Estimated by a model fitted to DFT

| compound | space group | system | method | remark | result |
|---|---|---|---|---|---|
| monoclinic ZrO2 | - | Ba atom occupying a Zr site beside B at a Zr site | surrogate HSE06 | shallow levels aren't counted | location of ε(-1/-3) above the valence band edge 2.25 eV |
| monoclinic HfO2 | P21/c | I on O's site next to Te on O's site | ML-predicted HSE06 | shallow levels aren't counted | transition level above valence band (+7/+5) 0.65 eV |
| zinc-blende BAs | - | complex of substitutional La on the B sublattice and the As vacancy | ML-estimated HSE06 | shallow levels aren't counted | transition level above valence band (+1/0) 0.65 eV |
| α-quartz SiO2 | - | As on Si's site next to Cu on Si's site | ML-HSE06 | shallow levels aren't counted | thermodynamic charge transition level (0/-1) from the valence band 2.62 eV |
| bixbyite Y2O3 | - | one Ni atom in an interstitial position directly beside the O interstitial | ML-estimated HSE06 | shallow levels aren't counted | energy of the +1/0 transition above the valence band top 1.5 eV |
| rutile SnO2 | - | Ni_i interstitial beside Si on the Sn site | ML-predicted HSE06 | shallow levels aren't counted | +3/+2 thermodynamic level (from VBM) 0.08 eV |
| bulk 2H-WSe2 | - | F on Se's site next to La on W's site | surrogate HSE06 | shallow levels aren't counted | E(0/-1) − E_VBM 0.7 eV |
| HfZrO4 | Pc | Cd_Zr-Ta_Hf complex, an ordered alloy | ML-predicted HSE06 | shallow levels aren't counted | +1/0 charge-state transition energy above the VBM 0.89 eV |
| wurtzite AlN | - | vacancy of N next to interstitial Ni | ML-HSE06 | shallow levels aren't counted | ε(+2/+1) above the valence band maximum 1.84 eV |
| beta-Ga2O3 | C2/m | Mo on Ga's site next to a vacancy of O | ML-estimated HSE06 | shallow levels aren't counted | location of ε(+4/+3) above the valence band edge 1.48 eV |
| hexagonal La2O3 | - | complex of an I_O substitution and substitutional Zn on the La sublattice | ML-HSE06 | shallow levels aren't counted | transition level above valence band (+2/0) 1.13 eV |
| molybdenite (MoS2) | P63/mmc | nearest-neighbour pair of a single S atom replacing Mo and Hf substituting for Mo | ML-predicted HSE06 | shallow levels aren't counted | energy of the 0/-1 transition above the valence band top 0.17 eV |